{"compound": "Ba2YInO5", "space_group": "Ima2", "system": "neutral vacant oxygen site, O-rich conditions", "method": "ML-DFT-r2SCAN", "defect formation energy [eV]": 3.77}
{"compound": "Sn2CaAg2", "space_group": "P4/mbm", "system": "neutral vacant calcium site, Ca-rich conditions", "method": "ML-DFT-r2SCAN", "defect formation energy [eV]": 2.70}
{"compound": "Ba3CoV2O9", "space_group": "Amm2", "system": "neutral vacant oxygen site, O-rich conditions", "method": "ML-DFT-r2SCAN", "defect formation energy [eV]": 3.89}
{"compound": "CsB2Se6", "space_group": "Cmce", "system": "neutral B vacancy, B-rich", "method": "ML-DFT-r2SCAN", "defect formation energy [eV]": 2.10}